Rough figures, taken from calculations and perturbed at random.

Going by approximate HSE06 with spin–orbit coupling, the electron barrier from the first layer into the second for the AlAs0.8125P0.1875/In0.4375Al0.5625P heterojunction on a (001) AlAs substrate should be 0.00 eV.
The predicted electron barrier from the first layer into the second for In0.5Ga0.5Sb/In0.1875Al0.8125Sb on In0.1875Al0.8125Sb(001), using approximate HSE06 with spin–orbit coupling, is 0.74 eV.
Result for the β-Al0.75In0.5Ga0.75O3/β-Al0.25Ga1.75O3 heterojunction on a (001) β-Al0.75In0.5Ga0.75O3 substrate, approximate dielectric-dependent hybrid with spin–orbit coupling level, electron barrier from the first layer into the second: about 0.1 eV.
Within the approximate HSE06 with spin–orbit coupling approximation, the electron barrier from the first layer into the second for the Ge/Si0.15625Ge0.8125Sn0.03125 heterojunction on a (001) Ge substrate takes the value 0.07 eV.
Our approximate HSE06 with spin–orbit coupling estimate of the electron barrier from the first layer into the second for the Hg0.6875Mg0.3125Se/Hg0.1875Mg0.8125S0.1875Se0.4375Te0.375 heterojunction on a (001) CdSe substrate is about 1.3 eV.
This section concerns the PbSnO3/SrZr0.75Hf0.25O3 heterojunction on a (001) SrHf0.75Ti0.25O3 substrate (remark: this method failed a lab check: barrier for electrons), whose electron barrier from the first layer into the second in approximate dielectric-dependent hybrid with spin–orbit coupling is 2.24 eV.
At the approximate dielectric-dependent hybrid with spin–orbit coupling level, the electron barrier from the first layer into the second for the β-AlGaO3/β-Al1.5In0.25Ga0.25O3 heterojunction on a (001) β-Al1.5In0.25Ga0.25O3 substrate is -0.12 eV.
Q: What is the approximate HSE06 with spin–orbit coupling electron barrier from the first layer into the second for the InAs0.625Sb0.375/In0.9375Ga0.0625As0.5Sb0.5 heterojunction on a (001) In0.625Ga0.375Sb substrate (remark: a layer has next to no gap)? A: about -0.05 eV.
The approximate dielectric-dependent hybrid with spin–orbit coupling result for the electron barrier from the first layer into the second of the SrHfO3/KNbO3 heterojunction on a (001) KNbO3 substrate (remark: this method failed a lab check: barrier for electrons) is about -3.1 eV.
